Machine-learning estimates, not calculations

Ni₃Sn₄(100) on a gallium phosphide (100) substrate by ML-predicted r2SCAN+rVV10 (remark: this method failed a lab check: work of separation) → work per unit area to separate the interface into two free surfaces 2.2 J/m^2
dicobalt boride (110) on a ThNi₂(0001) substrate by ML-predicted r2SCAN+rVV10 → work per unit area to separate the interface into two free surfaces 5.6 J/m^2
cobalt aluminide (110) on an yttrium tantalate (001) substrate by ML-predicted r2SCAN+rVV10 (remark: this method failed a lab check: work of separation) → work per unit area to separate the interface into two free surfaces 1 J/m^2
Ta₂Ni(110) on an Ag₃Sn(001) substrate by ML-predicted r2SCAN+rVV10 → work per unit area to separate the interface into two free surfaces 3.3 J/m^2
Ge₂ON₂(110) on a bismuth dioxide (100) substrate by ML-predicted r2SCAN+rVV10 → work per unit area to separate the interface into two free surfaces 1.8 J/m^2
TiRu(100) on an IrGe₄(10-11) substrate by ML-predicted r2SCAN+rVV10 → work per unit area to separate the interface into two free surfaces 4.1 J/m^2
dimolybdenum carbide (101) on a ditantalum boride (101) substrate by ML-predicted r2SCAN+rVV10 → work per unit area to separate the interface into two free surfaces 4.9 J/m^2
Pm-3m SmRh(100) on I-42d AgGaTe2(110) by ML-predicted r2SCAN+rVV10 (remark: this method failed a lab check: work of separation) → work per unit area to separate the interface into two free surfaces 2.2 J/m^2
NdMg₂(100) on an AuZn(100) substrate by ML-predicted r2SCAN+rVV10 → work per unit area to separate the interface into two free surfaces 2.7 J/m^2
rhombohedral germanium telluride (11-20) on a t-HfO₂(001) substrate by ML-predicted r2SCAN+rVV10 → work per unit area to separate the interface into two free surfaces 0.4 J/m^2
P42/mnm Ti2N(110) on F-43m HoAuSn(110) by ML-predicted r2SCAN+rVV10 (remark: this method failed a lab check: work of separation) → work per unit area to separate the interface into two free surfaces 3.1 J/m^2
holmium arsenide (100) on a gallium arsenide (100) substrate by ML-predicted r2SCAN+rVV10 (remark: this method failed a lab check: work of separation) → work per unit area to separate the interface into two free surfaces 1.2 J/m^2
Fd-3m PrPt2(111) on P42/mnm MoO2(101) by ML-predicted r2SCAN+rVV10 → work per unit area to separate the interface into two free surfaces 3.3 J/m^2
RbLaO₂(10-14) on a CZTS(100) substrate by ML-predicted r2SCAN+rVV10 → work per unit area to separate the interface into two free surfaces 0.7 J/m^2
scandium trialuminide (110) on an YGe₃(010) substrate by ML-predicted r2SCAN+rVV10 → work per unit area to separate the interface into two free surfaces 2.7 J/m^2
zirconium silicon sulfide (001) on a rubidium chloride (110) substrate by ML-predicted r2SCAN+rVV10 (remark: this method failed a lab check: work of separation) → work per unit area to separate the interface into two free surfaces 0.2 J/m^2
gadolinium scandate (001) on a lanthanum rhodate (100) substrate by ML-predicted r2SCAN+rVV10 → work per unit area to separate the interface into two free surfaces 3.5 J/m^2
Fd-3m HfMo2(111) on Cmcm TaB(111) by ML-predicted r2SCAN+rVV10 → work per unit area to separate the interface into two free surfaces 5.4 J/m^2
aluminum(111) on a nickel monosilicide (011) substrate by ML-predicted r2SCAN+rVV10 → work per unit area to separate the interface into two free surfaces 2.2 J/m^2
nickel arsenide (10-10) on a CoSn(0001) substrate by ML-predicted r2SCAN+rVV10 → work per unit area to separate the interface into two free surfaces 2.5 J/m^2
Cmcm ZrSi2(001) on Pm-3m TbMg(100) by ML-predicted r2SCAN+rVV10 → work per unit area to separate the interface into two free surfaces 2.8 J/m^2
Pt₂Si₃(0001) on a lithium oxide (111) substrate by ML-predicted r2SCAN+rVV10 (remark: this method failed a lab check: work of separation) → work per unit area to separate the interface into two free surfaces 1.3 J/m^2
titanium aluminum carbide 312 (0001) on a scandium monosilicide (010) substrate by ML-predicted r2SCAN+rVV10 → work per unit area to separate the interface into two free surfaces 2.7 J/m^2
aluminum diboride (10-11) on a CdZnTe₂(112) [zincblende (110)] substrate by ML-predicted r2SCAN+rVV10 (remark: this method failed a lab check: work of separation) → work per unit area to separate the interface into two free surfaces 0.6 J/m^2
CuZn(110)–rutile-structured magnesium fluoride (100) interface by ML-predicted r2SCAN+rVV10 (remark: this method failed a lab check: a work of adhesion's change between two substrates) → reversible work per unit area to separate the interface into two free surfaces 0.3 J/m^2
neodymium monosulfide (100) on a SrPd₂(111) substrate by ML-predicted r2SCAN+rVV10 → work per unit area to separate the interface into two free surfaces 1.3 J/m^2
tetrapalladium sulfide (110) on a SrCuAs(0001) substrate by ML-predicted r2SCAN+rVV10 (remark: this method failed a lab check: work of separation) → work per unit area to separate the interface into two free surfaces 2.4 J/m^2
zirconium(0001) on a potassium oxide (110) substrate by ML-predicted r2SCAN+rVV10 (remark: this method failed a lab check: work of separation) → work per unit area to separate the interface into two free surfaces 1.7 J/m^2
C2/m CuAl(11-2) on I4/mmm In(001) by ML-predicted r2SCAN+rVV10 → work per unit area to separate the interface into two free surfaces 1.7 J/m^2
Imm2 Cu2SnTe3(101) on P-3m1 BaMg2Sb2(0001) by ML-predicted r2SCAN+rVV10 (remark: this method failed a lab check: work of separation) → work per unit area to separate the interface into two free surfaces 0.6 J/m^2
P63/mmc Hf(10-11) on Pm-3m FeNi3(111) by ML-predicted r2SCAN+rVV10 → work per unit area to separate the interface into two free surfaces 4.4 J/m^2
P213 RhSi(110) on I4/mmm NbGa3(101) by ML-predicted r2SCAN+rVV10 → work per unit area to separate the interface into two free surfaces 2.9 J/m^2